Surrogate-model predictions

At the ML-r2SCAN+rVV10 level, the Pd(111)/anti-CdI2-type Ta2C(01−12) interface (remark: this method failed a lab check) shows a work of separation of 4.51 J/m².